Machine-learning estimates, not calculations

compound & functional & remark & work of separation [J/m²] \\
\hline
Ir$_{4}$Si$_{5}$(10$\bar{1}$) with a Pt$_{6}$Si$_{5}$(001) overlayer & ML-r2SCAN+rVV10 & - & 3.12 \\
SnO(001) with an Er(10$\bar{1}$0) overlayer & ML-r2SCAN+rVV10 & this method failed a lab check: work of separation & 1.48 \\
NiAs(10$\bar{1}$1) with a Ta$_{3}$S$_{2}$(010) overlayer & ML-r2SCAN+rVV10 & - & 0.91 \\
hexagonal MoS$_{2}$(0001) with a Na$_{4}$OI$_{2}$(001) overlayer & ML-r2SCAN+rVV10 & - & 0.24 \\
I4/mmm Mn2Au(110) on I4/m Nb4N5(100) & ML-r2SCAN+rVV10 & - & 2.2 \\
WSe$_{2}$(0001) with a SiTe$_{2}$(0001) overlayer & ML-r2SCAN+rVV10 & this method failed a lab check: work of separation & 0.27 \\
Ni$_{3}$P(110) with a PrMg$_{2}$(111) overlayer & ML-r2SCAN+rVV10 & - & 2.66 \\
Ru(0001)/NaF(001) (rock salt structure) & ML-r2SCAN+rVV10 & this method failed a lab check: a work of adhesion's change between two substrates & 0.46 \\
InSb(110) with a Bi$_{2}$MgO$_{6}$(100) overlayer & ML-r2SCAN+rVV10 & - & 2.13 \\
CoSn$_{2}$(100) with a Ta(110) overlayer & ML-r2SCAN+rVV10 & - & 2.79 \\
AgInS$_{2}$(101) with a Pd$_{7}$Se$_{4}$(010) overlayer & ML-r2SCAN+rVV10 & this method failed a lab check: work of separation & 1.26 \\
Ag$_{2}$F(01$\bar{1}$1) with a RuO$_{2}$(110) overlayer & ML-r2SCAN+rVV10 & - & 1.79 \\
BaSrTi$_{2}$O$_{6}$(110) [perovskite (100)] with a BaSnO$_{3}$(100) overlayer & ML-r2SCAN+rVV10 & - & 2.69 \\
NaI(100) with a CaSO$_{4}$(010) overlayer & ML-r2SCAN+rVV10 & - & 0.23 \\
Ir(100) with a PtSn(10$\bar{1}$1) overlayer & ML-r2SCAN+rVV10 & - & 3.73 \\
TiGe$_{2}$(111) with an YSe(100) overlayer & ML-r2SCAN+rVV10 & - & 1.39 \\
Fm-3m ZrN(100) on I4/mmm Na2HgO2(001) & ML-r2SCAN+rVV10 & this method failed a lab check: work of separation & 2.89 \\
TiB$_{2}$(10$\bar{1}$1) with a BaAg$_{2}$(121) overlayer & ML-r2SCAN+rVV10 & - & 1.76 \\
Fd-3m LuRh2(110) on Pm-3m HoMg(100) & ML-r2SCAN+rVV10 & - & 3.65 \\
TlInTe$_{2}$(110) with a V$_{3}$B$_{2}$(201) overlayer & ML-r2SCAN+rVV10 & this method failed a lab check: work of separation & 1.97 \\
YPtSb(110) with an AuZn(100) overlayer & ML-r2SCAN+rVV10 & this method failed a lab check: work of separation & 2.14 \\
cubic CdSe(110) with a Dy$_{2}$O$_{3}$(110) overlayer & ML-r2SCAN+rVV10 & - & 0.67 \\
AlGaN$_{2}$(010) [wurtzite (10-10)] with a LaZn(111) overlayer & ML-r2SCAN+rVV10 & this method failed a lab check: work of separation & 2.07 \\
P4/mmm FePt(001) on F-43m BP(110) & ML-r2SCAN+rVV10 & this method failed a lab check: work of separation & 4.3 \\
R-3c TeO3(11-20) on Fddd RuGa2(001) & ML-r2SCAN+rVV10 & - & 3.37 \\
BaTe$_{2}$(112) with a Ni$_{5}$Ge$_{3}$(110) overlayer & ML-r2SCAN+rVV10 & this method failed a lab check: work of separation & 1.52 \\
Pna21 CdP2(010) on P-1 In4Sn3O12(001) & ML-r2SCAN+rVV10 & - & 0.94 \\
PdCoO$_{2}$(01$\bar{1}$2) with a Hf$_{3}$AlN(001) overlayer & ML-r2SCAN+rVV10 & - & 3.73 \\
TaN(10$\bar{1}$0) (P$\bar{6}$m2) with a ZrW$_{2}$(100) overlayer & ML-r2SCAN+rVV10 & - & 3.31 \\
RbSmO$_{2}$(10$\bar{1}$4) with a CaGeN$_{2}$(110) overlayer & ML-r2SCAN+rVV10 & - & 1.29 \\
Rh(100) with a Zr$_{2}$Si(001) overlayer & ML-r2SCAN+rVV10 & - & 5.42 \\
CdP$_{2}$(110) with a K(110) overlayer & ML-r2SCAN+rVV10 & this method failed a lab check: work of separation & 0.9 \\